Learned estimates of DFT results for materials that may not exist (not simulated directly)

Mg2O4Pt in P4322 by ML-r2SCAN+rVV10 → hole mass 3.5 m_e
MnBiMoF6 in P-31c by ML-r2SCAN+U → hole mass 4.2 m_e
Al4Mo4O21PrSb in P21/c by ML-DFT-r2SCAN → hole mass 13.0 m_e
Cl5Ge14H8O3PS in P-1 by ML-r2SCAN+rVV10 → hole mass 1.99 m_e
F6HfTl2 in C2/m by ML-DFT-r2SCAN → hole mass 2.13 m_e
Cd5STe4 in I-4 by ML-r2SCAN+rVV10 → hole mass 0.63 m_e
Bi3PSr6 in P21/c by ML-r2SCAN+rVV10 → hole mass 1.72 m_e
Cs6Pu3CrIn4Br21 in P-1 by ML-r2SCAN+rVV10 → hole mass 6.7 m_e
F6LiMgNaSr in Pc by ML-DFT-r2SCAN → hole mass 13.9 m_e
Hg3O12SrTi4 in P63/mcm by ML-DFT-r2SCAN → hole mass 2.31 m_e
B2GeO6Sn in R-3 by ML-r2SCAN+U → hole mass 1.95 m_e
OsSeTe in P213 by ML-r2SCAN+rVV10 → hole mass 1.17 m_e